# Neural-network predictions for known or invented materials (not first-principles results)

CaSnBr4 (calcium tin bromide) (C2/m) by ML-r2SCAN+rVV10 -> hole mass 0.9 m_e
PtW7Se16 (platinum tungsten selenide) (P1) by ML-r2SCAN+rVV10 -> hole mass 1.2 m_e
β-In2S3(001)/tetragonal Ba3In2O6(001) junction by ML-r2SCAN+rVV10 (remark: this method failed a lab check) -> work of separation 0.9 J/m²
YCr2Si2 (yttrium chromium silicide) (I4/mmm) by ML-r2SCAN -> bulk modulus 103 GPa